Task: estimate the ML-HSE06 result for CsBa2La2F11 (I4/mmm).
Answer: ε∞ 2.26

Task: estimate the ML-HSE06 result for the zinc calcium oxide ZnCa4O5 (C2/m).
Answer: ε∞ 3.56